Estimated by a model fitted to DFT

Calculations on an Ag_Si-Liᵢ pair in diamond cubic silicon with ML-estimated HSE (remark: shallow levels aren't counted) yield an E(+1/0) - E_VBM of 0.36 eV.
With ML-estimated HSE, we obtain for a complex of W substituting for Hf and a vanadium interstitial in hafnium oxide (Pca2₁) an association energy (positive if bound) for (W_Hf-vanadiumᵢ) (q = +3) formed from W_Hf (q = +1) + vanadiumᵢ (q = +2) of 0.2 eV.
Calculations on C migration by the interstitial mechanism in SiO2 (P3221) (α-quartz, charge -2) with ML-estimated r²SCAN yield a migration barrier of 1.73 eV.
Calculations on an Al_Ga-Lu_Ga pair in beta-gallium oxide (C2/m) with surrogate HSE yield an association energy (positive if bound) for neutral pair from neutral constituents of 0.02 eV.
With ML-estimated HSE, we obtain for a C_O-V_O pair in rutile (titanium dioxide) an association energy (positive if bound) for (C_O-V_O) (q = +2) formed from C_O (q = 0) + V_O (q = +2) of 0.58 eV.
With ML-estimated HSE, we obtain for a Be_W-Ga_W pair in 2H-tungsten disulfide (P6₃/mmc) an association energy (positive if bound) for neutral pair from neutral constituents of 0.7 eV.
Calculations on a Ti_Ge-Cᵢ pair in diamond-cubic germanium with ML-HSE yield an association energy (positive if bound) for (Ti_Ge-Cᵢ) (q = 0) formed from Ti_Ge (q = 0) + Cᵢ (q = 0) of 0.63 eV.
With surrogate HSE, we obtain for a S_O-W_Hf pair in HZO (Pc) (an ordered alloy) an association energy (positive if bound) for (S_O-W_Hf) (q = -4) formed from S_O (q = 0) + W_Hf (q = -4) of 1.18 eV.
Calculations on a Cl_O-Feᵢ pair in α-alumina with ML-predicted HSE yield an association energy (positive if bound) for (Cl_O-Feᵢ) (q = +4) formed from Cl_O (q = +1) + Feᵢ (q = +3) of -1.06 eV.
Calculations on V_Nb-mediated Ru_Nb diffusion in bcc niobium (Im3̄m) with ML-predicted r²SCAN yield a migration barrier of 1.37 eV.
Calculations on Ni hopping between interstitial positions in zinc-blende gallium phosphide (F4̄3m) (2+ charge state) with ML-r²SCAN yield a migration barrier of 0.84 eV.
With ML-HSE, we obtain for a Lu_La-Zr_La pair in hexagonal lanthanum oxide (P3̄m1) (remark: shallow levels aren't counted) an E(+2/+1) - E_VBM of 0.44 eV.